Estimated by a model fitted to DFT

surrogate r2SCAN+rVV10 gives the PtSi(100) (Pnma)/SrCaSn(100) (Pnma) interface (remark: this method failed a lab check: work of separation) a work of separation W_sep of 1.86 J/m².
surrogate r2SCAN+rVV10 predicts that P-421c Pd4S(100) on I41/amd Mo2N(101) has a work of separation W_sep of 4.87 J/m².
surrogate r2SCAN+rVV10 predicts that the NdZn(111) (Pm3̄m)/TbHg(111) (Pm3̄m) interface has a work of separation W_sep of 2.96 J/m².
surrogate r2SCAN+rVV10 predicts that the YGe(010) (Cmcm)/K₂Se(110) (Fm3̄m) interface (remark: this method failed a lab check: work of separation) has a work of separation W_sep of 0.6 J/m².
surrogate r2SCAN+rVV10 gives P4/mmm PdHg(110) on Pm-3m KMgH3(110) (remark: this method failed a lab check: work of separation) a work of separation W_sep of 1.11 J/m².
surrogate r2SCAN+rVV10 gives Fm-3m YH2(111) on R-3m Sb(0001) a work of separation W_sep of 0.88 J/m².
surrogate r2SCAN+rVV10 gives the Mo(110) (Im3̄m)/CoSn(0001) (P6/mmm) interface a work of separation W_sep of 4.85 J/m².
surrogate r2SCAN+rVV10 predicts that the Sr₂Nb₅O₉(001) (P4/mmm)/Cu₂S(101) (P4₃2₁2) interface (remark: this method failed a lab check: work of separation) has a work of separation W_sep of 1.37 J/m².
surrogate r2SCAN+rVV10 predicts that the NaMgF₃(001) (Pnma)/GdAlO₃(001) (Pnma) interface has a work of separation W_sep of 2.39 J/m².
surrogate r2SCAN+rVV10 gives the Zr₂Si(001) (I4/mcm)/InSb(100) (F4̄3m) interface (remark: this method failed a lab check: work of separation) a work of separation W_sep of 2.64 J/m².
surrogate r2SCAN+rVV10 predicts that the YSi(001) (Cmcm)/Sr(101̄1) (P6₃/mmc) interface has a work of separation W_sep of 1.26 J/m².
surrogate r2SCAN+rVV10 gives the PtIn₂(110) (Fm3̄m)/SiC(110) (F4̄3m) interface (remark: this method failed a lab check: work of separation) a work of separation W_sep of 2.33 J/m².
surrogate r2SCAN+rVV10 predicts that the TiSi₂(001) (Fddd)/TiRe(100) (Pm3̄m) interface has a work of separation W_sep of 5.24 J/m².
surrogate r2SCAN+rVV10 gives P42/mnm RuO2(110) on F-43m ThNiSn(110) (remark: this method failed a lab check: work of separation) a work of separation W_sep of 3.55 J/m².
surrogate r2SCAN+rVV10 predicts that the La(100) (Fm3̄m)/Ni(111) (Fm3̄m) interface has a work of separation W_sep of 3.7 J/m².
surrogate r2SCAN+rVV10 predicts that the Co(0001)/Ti-terminated Ti₂SC(0001) (211 MAX structure) interface (remark: this method has passed no lab check, and failed one on pairs that react) has a work of separation W_sep of 4.69 J/m².
surrogate r2SCAN+rVV10 gives the Ag(100) (Fm3̄m)/PtSe₂(0001) (P3̄m1) interface a work of separation W_sep of 0.98 J/m².
surrogate r2SCAN+rVV10 gives Pnma YF3(101) on C2/c NdNbO4(22-1) a work of separation W_sep of 1.36 J/m².
surrogate r2SCAN+rVV10 predicts that the CsICl₂(101̄1) (R3̄m)/CdZnTe₂(100) (P4̄m2) [zincblende (110)] interface has a work of separation W_sep of 0.51 J/m².
surrogate r2SCAN+rVV10 predicts that the NiAl(110)/CaF₂(110) (fluorite structure) interface (remark: this method failed a lab check: a work of adhesion's change between two substrates) has a work of separation W_sep of 0.69 J/m².
surrogate r2SCAN+rVV10 gives Cmcm TiSi2(010) on Im-3m V(100) a work of separation W_sep of 4.51 J/m².
surrogate r2SCAN+rVV10 predicts that P6/mmm YB2(10-11) on R-3 In6WO12(0001) (remark: this method failed a lab check: work of separation) has a work of separation W_sep of 2.49 J/m².
surrogate r2SCAN+rVV10 gives the MgB₂(101̄1) (P6/mmm)/Mo(100) (Im3̄m) interface a work of separation W_sep of 4.04 J/m².
surrogate r2SCAN+rVV10 gives C2/m Ni3Sn4(20-1) on Pnma Ir3Si4(100) a work of separation W_sep of 2.52 J/m².